Machine-learning estimates, not calculations

Formula	Space group	Case	Method	Association energy for Fermi level at the host's own trapped hole's level (isolated defects minus complex) [eV]
HfO2	Pca21	In on Hf's site next to Ti on Hf's site	ML-estimated HSE06 hybrid DFT	0.04